Output of a DFT surrogate (not first-principles results)

We ran ML-DFT (r2SCAN) on tetragonal SrYAu2 (P4/mmm, No. 123) and found that its reflectance (dip in reflectance) is 28.5 %.
When tetragonal Zr2MoMg (P4/mmm, No. 123) is calculated with ML-DFT (r2SCAN), the reflectance (dip in reflectance) is 48.7 %.
We ran ML-DFT (r2SCAN) on rhombohedral Rh3Ag2 (R-3m, No. 166) and found that its reflectance (dip in reflectance) is 66.0 %.
We ran ML-DFT (r2SCAN) on rhombohedral Cu4Ti11S24 (R-3, No. 148) and found that its reflectance (dip in reflectance) is 28.4 %.